ML-PBEsol predicts that a (001) slab of La₆Mg₂CuPd₃N₄ (I4/mmm, no. 139) has a surface energy σ of 0.76 J m⁻².

ML-r2SCAN gives a (100) slab of Al₄Ge₃ (Fd-3m, no. 227) a surface energy σ of 0.92 J m⁻².

ML-r2SCAN+rVV10 gives the (11-21) surface of Al3SbTe2 (P3m1) a surface energy σ of 0.61 J m⁻².

ML-r2SCAN gives a (021) slab of Na₂Ba₃Pb₂ (Ibam, no. 72) a surface energy σ of 0.44 J m⁻².